Surrogate-model predictions

ML-predicted hybrid DFT (HSE06) predicts that Be_Si–O_i in alpha-quartz O2Si in P3_221, no. 154 has a binding energy (positive if they attract) (between neutral defects) of 2.77 eV.
surrogate hybrid DFT (HSE06) predicts that Sr_Zn–Zn_i in GaInO4Zn in P2/m, no. 10 (an ordered alloy) has a binding energy (positive if they attract) (Fermi level at the valence band's top) of 0.09 eV.